tetragonal Na12Nb5Sn3Ir6O18 (P4/mmm) by ML-r2SCAN meta-GGA => DOS(E_F) 0.14 per eV per atom
monoclinic K5Sb2O4F9 (C2/c) by ML-r2SCAN meta-GGA => predicted E_g^dir (with SOC) 3.5 eV
monoclinic P6H6Cl2KNO3S (P21/c) by ML-r2SCAN+rVV10 shifted to the HSE06 gap => RI (long-wavelength limit) 1.9
KEuS2 (R-3m) by ML-r2SCAN meta-GGA => maximum ρλ over the transport axes 229 ×10⁻¹⁶ Ω m²
trigonal LaSc(VO4)2 (P-3m1) by ML-r2SCAN shifted to the HSE06 gap => limiting efficiency of a 0.5-micrometre-thick solar cell based on the direct absorption spectrum 0 %
amorphous H23N30P37Si10 at 2.492 g/cm³ by ML-r2SCAN+rVV10 (remark: a learned potential made the glass) => mean nearest-neighbour bond distance 1.86 Å
hexagonal Mo6CoSb2 (P-62m) by ML-r2SCAN meta-GGA => cohesive energy (E_coh) 4.6 eV/atom
tetragonal CaPd2RhB (P4/mmm) by ML-r2SCAN meta-GGA => C13 83 GPa
orthorhombic Ba3ScN3 (Cmcm) by ML-r2SCAN meta-GGA => m*_h,∥c 1.3 m_0
C2/c ZnSiO3(110) on P42/mnm SnO2(100), fit 2 by ML-r2SCAN+rVV10 => interfacial dipole energy 0.0 eV
Sb2P3N7 (C2/c) by ML-r2SCAN meta-GGA => F_vib(200 K) 89 meV atom⁻¹
Cs2EuCl4 (I4/mmm) by ML-r2SCAN+rVV10 shifted to the HSE06 gap => predicted optical absorption onset relative to E_g 0.19 eV